As8Mn7Ni8Ta (No. 131) by ML-r2SCAN => interband ε2 (5 eV) 8.5
S4Sc4Se (No. 51) by ML-r2SCAN+rVV10 => interband ε2 (5 eV) 7.24
P3Pd2Sr3 (No. 63) by ML-r2SCAN => interband ε2 (5 eV) 6.23
PtTe4Zn (No. 10) by ML-r2SCAN+rVV10 => interband ε2 (5 eV) 6.18
La3Ni6Pd5 (No. 71) by ML-r2SCAN => interband ε2 (5 eV) 7.85
Ga4HfRu5 (No. 123) by ML-r2SCAN => interband ε2 (5 eV) 8.9
TiNiZn2 (F-43m) by ML-r2SCAN => interband ε2 (5 eV) 9.6
Ta21Os8C18 (P-3) by ML-r2SCAN => interband ε2 (5 eV) 12.0
Mg4NiRhSr2 (No. 38) by ML-r2SCAN => interband ε2 (5 eV) 2.29
La6NAs2Te3 (C2/m) by ML-r2SCAN+rVV10 => interband ε2 (5 eV) 9.4
Ag2CuMg2Zn (No. 26) by ML-r2SCAN => interband ε2 (5 eV) 2.58
GaIrPdZn (No. 5) by ML-r2SCAN => interband ε2 (5 eV) 7.29
Co2MnSc2 (No. 71) by ML-r2SCAN => interband ε2 (5 eV) 6.76
ordered ZrGe0.25Si0.75 (No. 6) by ML-r2SCAN => interband ε2 (5 eV) 11.3
Ba2GaO6Re (No. 139) by ML-r2SCAN+U => interband ε2 (5 eV) 3.19
Cu4Sn10TmY (No. 36) by ML-r2SCAN => interband ε2 (5 eV) 5.95
Ga2Gd3HfTb3 (No. 12) by ML-r2SCAN => interband ε2 (5 eV) 6.33
Ag4Al3Mg6Si2Zr (No. 71) by ML-r2SCAN => interband ε2 (5 eV) 4.11
TiZn3 (No. 194) by ML-r2SCAN => interband ε2 (5 eV) 13.2
Au4InTi (No. 12) by ML-r2SCAN => interband ε2 (5 eV) 7.50
Cu3Ga7InY3 (No. 5) by ML-r2SCAN => interband ε2 (5 eV) 7.78
ordered Sc2Mg0.5Zn2.5 (No. 123) by ML-r2SCAN => interband ε2 (5 eV) 7.25
CCaSi2W2 (No. 123) by ML-r2SCAN => interband ε2 (5 eV) 9.6
AuCuTaZr (No. 99) by ML-r2SCAN => interband ε2 (5 eV) 10.3